1. rhombohedral Sr6Ta11PN6 (space group R32, rhombohedral): ML-LDA shear modulus 50 GPa
2. monoclinic C9H10O2 (space group P21, monoclinic): ML-r²SCAN (remark: without LO-TO splitting) highest zone-center phonon frequency 3178 cm⁻¹
3. monolayer ZrSe2 on 1T-TaSe2: ML-r²SCAN+rVV10 unrelaxed work of separation 0.27 J/m²
4. rhombohedral Ti8Th3N (space group R-3m, rhombohedral): ML-r²SCAN bulk modulus 95 GPa
5. monoclinic Ag2CdSiSe3S (space group Cm, monoclinic), oxygen dopant on a sulfur site (O_S): an ML model of the study of a defect (r²SCAN+rVV10, against HSE06's band edges) (remark: further charges may be stable) defect's formation energy in mid-gap, under the growth that favours it 1.27 eV
6. rhombohedral SiC (space group R3m, rhombohedral), aluminum dopant on a silicon site (Al_Si): ML-DD-RSH-CAM (remark: further charges may be stable) transition level above valence band (0/-1) 0.52 eV
7. Sr2PdO3 (001) (Immm) with a Ru (0001) (P63/mmc) overlayer: ML-r²SCAN+rVV10 (remark: this method failed a lab check) work of separation 1.10 J/m²
8. monoclinic SrVO2(PO4) (space group P21/c, monoclinic): ML-HSE electronic permittivity 3.31